Properties predicted by machine learning for possibly hypothetical materials (not calculations)

ML-r2SCAN+rVV10 run on K-terminated cubic perovskite-structured KMgF₃(001) covered by Os(0001) (remark: this method failed a lab check) finished: work of separation = 0.33 J/m²
ML-r2SCAN+rVV10 run on TiN(001) on TiSi2(010) (C54 structure) (remark: this method failed a lab check) finished: work of separation = 1.68 J/m²
ML-r2SCAN+rVV10 run on CoAl(110) on NiSi(111) (MnP structure) (remark: this method failed a lab check) finished: work of separation = 3.40 J/m²
ML-r2SCAN+rVV10 run on ruthenium diboride-structured RuB₂(210) covered by Pd(111) (remark: this method failed a lab check) finished: work of separation = 3.77 J/m²
ML-r2SCAN+rVV10 run on Au(111) on Mo2B(101) (CuAl2 structure) (remark: this method failed a lab check) finished: work of separation = 3.34 J/m²
ML-r2SCAN+rVV10 run on rock salt-structured MgO(001) covered by Ca(001) (remark: this method failed a lab check) finished: work of separation = 0.42 J/m²
ML-r2SCAN+rVV10 run on ζ-Fe2N-structured V₂C(111) covered by CuZn(110) (remark: this method failed a lab check) finished: work of separation = 2.99 J/m²
ML-r2SCAN+rVV10 run on monazite-structured LaPO₄(010) covered by Ag(001) (remark: this method failed a lab check) finished: work of separation = 0.51 J/m²